# Learned estimates of DFT results (not simulated directly)

Compound	Space group	Functional	Remark	Result
non-crystalline Ga₇As₃₈Se₅₅	-	ML-r2SCAN meta-GGA	a learned potential made the glass	static dielectric constant 12.4
triclinic Hf₃ZrC₈O₂₄	P1̄	ML-HSE06 hybrid DFT	-	estimated band gap 5.57 eV